Provenance: each value below was estimated by a machine-learned model emulating the named method, and none was calculated or measured. Some random noise has been added.

Note that the surrogate HSE06 trap binding energy (last interstitial only, all species neutral, positive if trapped) for the complex formed when the cobalt interstitial joins a vacancy whose nearest neighbours include one Ga in Ge is about 3.54 eV.
With the surrogate HSE06 functional, the pairing energy for neutral defects (> 0 is attractive) for the La_Ge-Na_Si complex in zinc-blende SiGe (F-43m, ordered mixed crystal) works out to 3.0 eV.
With exchange and correlation described by surrogate HSE06, the binding energy (neutral pair from neutral constituents, energy released on pairing) for the Ta_{Ge}–Nb_{i} center in zincblende SiGe (ordered mixed crystal) is 1.4 eV.
The association energy for neutral defects (positive = bound) for an As–Li defect pair (As_Ge–Liᵢ) in Ge (germanium), according to surrogate HSE06, is about 0.0 eV.
Surrogate HSE06 predicts the binding energy (positive if they attract) (between neutral defects) for the H-Zn pair (H_{i}–Zn_{i}) in elemental silicon (Si) to be 1.6 eV.
Note on the complex formed when an interstitial boron atom joins the vacancy-centred Ga4V cluster in Ge (remark: all defects neutral): interstitial trapping energy with surrogate HSE06 is 4.50 eV.
Here the binding energy (positive if they attract) (between neutral defects) for the Pd-Ru pair (Pd_Ge–Ru_Ge) in α-Ge is given by surrogate HSE06 as about 0.0 eV.
What does surrogate HSE06 give for the E_bind for neutral defects (positive if bound) of Sc in an interstitial position adjacent to Re on the Ge site (Sc_i–Re_Ge) in zinc blende Si0.5Ge0.5 (ordered alloy)? 2.11 eV.
